Values estimated by a neural network for known or invented materials (not simulated directly)

Pt5Rh2Ag (I4/mcm) was studied in ML-DFT (r2SCAN), where its estimated energy gap equals 0.0 eV.